Estimated by a model fitted to DFT

## 4H-SiC, Sc-Pt pair (Sc_Si–Pt_C)
ML-estimated HSE06 results
binding energy (positive if they attract) (Pt_C(+1) + Sc_Si(-1) → Pt_C–Sc_Si(0)): 1.29 eV

## diamond (C), F-C pair (F_i–C_i)
estimated HSE06 results
binding energy (positive if they attract) (Fermi level at the conduction band's bottom): 0.66 eV